Machine-learning estimates, not calculations

crystal & functional & ideal work of separation (W$_{sep}$) [J m-2] \\
\hline
Fm-3m LaH2(111) on P-3m1 ZrTe2(0001) & estimated r²SCAN+rVV10 & 1.71 \\